According to ML-hybrid DFT (HSE06), an Ag1 Bi2 H12(001) slab [P1̄, #2] (from the bulk band edges) has an electron affinity of 3.48 eV.